Surrogate-model predictions for materials that may not exist

[ML-HSE06] NH4ZnPO4 (space group Pna21), (010) surface, from the bulk band edges: ionization energy = 7.64 eV
[ML-HSE06] Cd2MgS3 (space group Imm2, orthorhombic), (100) facet, from the bulk band edges: ionization energy = 6.89 eV
[ML-HSE06] Na3S4U (space group Cmmm, orthorhombic), (131) facet, from the bulk band edges: ionization energy = 5.64 eV
[ML-HSE06] C18H32CoBr2O8As2 (space group P-1, triclinic), (111) facet, from the bulk band edges: ionization energy = 6.07 eV
[ML-HSE06] Gd7O30W7 (space group R-3, rhombohedral), (11-20) facet, from the bulk band edges: ionization energy = 4.09 eV
[ML-r²SCAN] AgGdO2 (space group I41/amd, tetragonal), (001) facet, from the bulk band edges: ionization energy = 4.72 eV
[ML-r²SCAN] K2Sr8Te9 (space group P2/m), (001) surface, from the bulk band edges: ionization energy = 2.89 eV
[ML-r²SCAN] Sc2Zn2SnSeO5 (space group I-42d), (101) surface, from the bulk band edges: ionization energy = 4.72 eV
[ML-HSE06] F3LiSn (space group P21/c, monoclinic), (10-1) facet, from the bulk band edges: ionization energy = 6.51 eV
[ML-r²SCAN] Al8Sb6SiTe (space group F-43m, cubic), (110) facet, from the bulk band edges: ionization energy = 5.02 eV
[ML-r²SCAN] Ca3Al2O6 (tricalcium aluminate) (space group I4/mmm, tetragonal), (001) facet, from the bulk band edges: ionization energy = 4.43 eV
[ML-HSE06] Ag3TaTe4 (space group I-42m, tetragonal), (110) facet, from the bulk band edges: ionization energy = 5.37 eV
[ML-HSE06] Cu3NbSe4 (copper niobium selenide) (space group I-42m, tetragonal), (100) facet, from the bulk band edges: ionization energy = 5.72 eV
[ML-HSE06] Sr5BaO6 (space group P-1), (110) surface, from the bulk band edges: ionization energy = 4.24 eV
[ML-r²SCAN] Cl2Li5N (space group Immm, orthorhombic), (001) facet, from the bulk band edges: ionization energy = 4.26 eV
[ML-r²SCAN] CdSe (cadmium selenide) (space group P63mc, hexagonal), (11-20) facet, from the bulk band edges: ionization energy = 5.97 eV
[ML-HSE06] As2CsO8V (space group C2/m, monoclinic), (11-2) facet, from the bulk band edges: ionization energy = 8.91 eV
[ML-HSE06] CaSiN2 (calcium silicon nitride) (space group I-42d, tetragonal), (001) facet, from the bulk band edges: ionization energy = 5.41 eV
[ML-HSE06] CaGa2S4 (space group Cccm), (010) surface, from the bulk band edges: ionization energy = 5.38 eV
[ML-r²SCAN] Mg2O8Ti3 (space group P63mc, hexagonal), (10-16) facet, from the bulk band edges: ionization energy = 7.50 eV
[ML-HSE06] ThZr3Fe4F28 (space group P1), (010) surface, from the bulk band edges: ionization energy = 11.52 eV
[ML-HSE06] Al2O7Sn2 (space group C2/c, monoclinic), (110) facet, from the bulk band edges: ionization energy = 8.32 eV
[ML-r²SCAN] Ge2Na4O12Si3 (space group P-42c, tetragonal), (110) facet, from the bulk band edges: ionization energy = 6.68 eV
[ML-HSE06] Fr2HgSe2 (space group Pbam), (100) surface, from the bulk band edges: ionization energy = 4.25 eV
[ML-r2SCAN+U] AlCuH2O3 (space group P1, triclinic), (01-1) facet, from the bulk band edges: ionization energy = 4.60 eV
[ML-r²SCAN] CaHfO6Te (space group P312, trigonal), (2-1-12) facet, from the bulk band edges: ionization energy = 7.54 eV
[ML-HSE06] NaORb (space group P4/nmm, tetragonal), (101) facet, from the bulk band edges: ionization energy = 2.55 eV
[ML-HSE06] Ca16I7Na7O47Sr3 (space group P21/c, monoclinic), (10-1) facet, from the bulk band edges: ionization energy = 6.00 eV
[ML-HSE06] Cl5ORb2Sc (space group Pnma, orthorhombic), (001) facet, from the bulk band edges: ionization energy = 7.61 eV
[ML-HSE06] SrF2 (strontium fluoride) (space group P212121, orthorhombic), (101) facet, from the bulk band edges: ionization energy = 9.29 eV
[ML-r²SCAN] BGaHfO5 (space group C2/m, monoclinic), (20-1) facet, from the bulk band edges: ionization energy = 7.84 eV
[ML-r2SCAN+U] Ba3Fe2Se5 (space group Immm, orthorhombic), (011) facet, from the bulk band edges: ionization energy = 4.36 eV